Machine-learning estimates, not calculations

1. wurtzite GaN (P63mc), Sc on Ga's site next to interstitial Co: ML-predicted HSE06 (remark: shallow levels aren't counted) transition level above valence band (+2/+1) 1.33 eV
2. HfO2 (Pca21), Fe on Hf's site next to S on O's site: surrogate HSE06 (remark: shallow levels aren't counted) transition level above valence band (+4/+3) 1.22 eV
3. 4H-CSi, K_i–C_i pair: ML-estimated HSE06 (remark: shallow levels aren't counted) transition level above valence band (0/-1) 2.17 eV